Machine-learning estimates, not calculations

estimated HSE06 gives a complex of an antimony atom occupying a silicon site and selenium in place of one nitrogen atom in β-Si3N4 a binding energy (positive if they attract) (Sb_Si(+1) + Se_N(+1) → Sb_Si–Se_N(+2)) of -0.86 eV.
surrogate HSE06 gives the V_Si-Mn_i pair in 4H-SiC (remark: shallow levels aren't counted) a thermodynamic charge transition level (-1/-2) from the valence band of 2.7 eV.
ML-estimated HSE06 gives a Ba atom occupying a Si site paired with Ge at a Si site in α-quartz SiO2 (remark: shallow levels aren't counted) a thermodynamic +2/+1 level above the valence band of 0.46 eV.
surrogate HSE06 predicts that Zn on Ti's site next to Zn on Ti's site in rutile TiO2 has a binding energy (positive if they attract) (Fermi level at mid-gap) of -0.2 eV.
ML-HSE06 predicts that a nearest-neighbor pair of Na at an Al site and C substituting for O in α-Al2O3 (R-3c) has a binding energy for C_O(+3) + Na_Al(-2) → C_O–Na_Al(+1) of 3.76 eV.
ML-estimated HSE06 gives vacancy-mediated Fe_Mg (V_Mg partner) [-2] in rock-salt MgO a diffusion barrier of 1.94 eV.
ML-estimated HSE06 gives As on Ga's site next to Be on Ga's site in zinc-blende GaAs (F-43m) a stabilization energy of the pair in As_Ga(0) + Be_Ga(-1) → As_Ga–Be_Ga(-1) of 0.07 eV.
ML-estimated hybrid DFT (HSE06) gives a defect pair of titanium incorporated on the boron sublattice and vanadium in an interstitial position in h-boron nitride (remark: shallow levels aren't counted) a (1+/0) thermodynamic transition level above the valence band edge of 3.5 eV.